Machine-learning estimates, not calculations

formula	functional	remark	work of interfacial separation [J m-2]
SiO2(101) (I-42d)/rhombohedral BaGeF6(11-20) interface	surrogate r2SCAN+rVV10	-	1.05
P4/mbm Nb3Si2(110) on Fm-3m VN(100)	surrogate r2SCAN+rVV10	-	2.82
Fd-3m NdMg2(100) on P4/mmm TiAlN2(110) [rock salt (100)]	surrogate r2SCAN+rVV10	-	1.6
trigonal HfTe2(0001)/tetragonal SrWO4(112) interface	surrogate r2SCAN+rVV10	this method failed a lab check: work of separation	0.32
Fm-3m Co2MnSi(110) on R-3m Ca2AsI(10-11)	surrogate r2SCAN+rVV10	this method failed a lab check: work of separation	0.92
trigonal BaMg2P2(0001)/B3 AlSb(111)B interface	surrogate r2SCAN+rVV10	-	1.13
tetragonal Ta2Si(112)/orthorhombic BiTi8O7(010) interface	surrogate r2SCAN+rVV10	-	2.79
cubic Pd3Sn(100)/hexagonal Ti2AlC(0001) interface	surrogate r2SCAN+rVV10	-	4.8
cubic ScAl3(110)/orthorhombic SrSn(010) interface	surrogate r2SCAN+rVV10	-	1.03
hexagonal Ti(10-10)/orthorhombic Li2PdO2(001) interface	surrogate r2SCAN+rVV10	this method failed a lab check: work of separation	4.56
rhombohedral KErS2(0001)/tetragonal ScPO4(100) interface	surrogate r2SCAN+rVV10	-	0.34
P4mm BaTiO3(210) on Fd-3m ZnFe2O4(110)	surrogate r2SCAN+rVV10	-	1.56
orthorhombic ScGe(111)/body-centered cubic Mo(110) interface	surrogate r2SCAN+rVV10	-	3.82
CrVO4-type InVO4(011)/orthorhombic MgGeN2(010) interface	surrogate r2SCAN+rVV10	-	1.51
cubic CsCl(110)/cubic CuI(110) interface	surrogate r2SCAN+rVV10	-	0.28
α-Tl(10-10)/monoclinic Ta2O5(100) interface	surrogate r2SCAN+rVV10	this method failed a lab check: work of separation	0.52